Predictions of a model fitted to DFT (not calculations)

crystal; symmetry; system; method; remark; defect formation energy ΔHD,q (q = +2, EF = EV) [eV]
CdMg3Se4; Pmn21; interstitial Mg, in the growth that favours it most; ML-r2SCAN+rVV10 with HSE06 band edges; further charges may be stable; -1.95
ZrBaO₃; Pm3̄m; N-on-O substitution, at the chemical potential limit most favorable to the defect; ML-r2SCAN with HSE06 band edges; further charges may be stable; -1.07
BaGe₃TeS₃; P4/mcc; vacant Ge site, at the chemical potential limit most favorable to the defect; ML-r2SCAN+rVV10 with HSE06 band edges; further charges may be stable; 1.35
ordered MoTe₀.₅Se₁.₅; Cmce; Se-on-Te antisite defect, at the chemical potential limit most favorable to the defect; ML-r2SCAN with HSE06 band edges; further charges may be stable; 0.79
Zn₂MgS₃; Cmc2₁; Mg-on-Zn antisite defect, at the chemical potential limit most favorable to the defect; ML-r2SCAN+rVV10 with HSE06 band edges; further charges may be stable; 0.89
ZnGeAs2; I-42d; interstitial Ge, in the growth that favours it most; ML-r2SCAN with HSE06 band edges; further charges may be stable; 2.70
CsAcSnSe3; P21/m; interstitial Se, in the growth that favours it most; ML-r2SCAN+rVV10 with HSE06 band edges; further charges may be stable; 0.84
TcNaO₄; I4₁/a; interstitial O, at the chemical potential limit most favorable to the defect; ML-r2SCAN with HSE06 band edges; further charges may be stable; 0.31
BeBa₃Te₄; P4̄3m; Te-on-Ba antisite defect, at the chemical potential limit most favorable to the defect; ML-r2SCAN+rVV10 with HSE06 band edges; further charges may be stable; 0.47
CdPbGeO₅; C2/c; vacant Pb site, at the chemical potential limit most favorable to the defect; ML-r2SCAN with HSE06 band edges; further charges may be stable; 3.32
CaZn2Te3; Cc; Zn on Te's site, in the growth that favours it most; ML-r2SCAN+rVV10 with HSE06 band edges; further charges may be stable; 0.30
GaYCd₂Te₅; Cmc2₁; Ga-on-Y antisite defect, at the chemical potential limit most favorable to the defect; ML-r2SCAN+rVV10 with HSE06 band edges; further charges may be stable; 1.22
La₂P₂SeO₉; P1̄; Se-on-La antisite defect, at the chemical potential limit most favorable to the defect; ML-r2SCAN with HSE06 band edges; further charges may be stable; -0.72
MgZnSe2; Cm; V on Zn's site, in the growth that favours it most; ML-r2SCAN+rVV10 with HSE06 band edges; further charges may be stable; -0.31
c-BN; -; N-on-B antisite defect, at the chemical potential limit most favorable to the defect; ML-r2SCAN with HSE06 band edges; further charges may be stable; 4.26
ordered Mg₀.₅Cd₀.₅Te; R3m; Cr-on-Mg substitution, at the chemical potential limit most favorable to the defect; ML-r2SCAN+rVV10 with HSE06 band edges; further charges may be stable; 0.65
Mo₃Ca₂O₈; P6₃mc; interstitial Mo, at the chemical potential limit most favorable to the defect; ML-r2SCAN with HSE06 band edges; further charges may be stable; -0.47
ZnP2O6; C2/c; Zn vacancy, in the growth that favours it most; ML-r2SCAN with HSE06 band edges; further charges may be stable; 2.86
LaScTe₃; R32; vacant Te site, at the chemical potential limit most favorable to the defect; ML-r2SCAN with HSE06 band edges; further charges may be stable; 0.22
Pt₂TiO₆; C2/c; vacant O site, at the chemical potential limit most favorable to the defect; ML-r2SCAN with HSE06 band edges; further charges may be stable; 0.12
Rb3PdH5; P4/mbm; interstitial Ir, in the growth that favours it most; ML-r2SCAN with HSE06 band edges; further charges may be stable; -0.27
W₂Ra₃O₉; R3̄c; N-on-O substitution, at the chemical potential limit most favorable to the defect; ML-r2SCAN with HSE06 band edges; further charges may be stable; -0.83
Ca2SiO4; I4/mmm; Ca vacancy, in the growth that favours it most; ML-r2SCAN with HSE06 band edges; further charges may be stable; 3.43
Sc₂O₃; R3̄c; interstitial O, at the chemical potential limit most favorable to the defect; ML-r2SCAN with HSE06 band edges; further charges may be stable; 1.47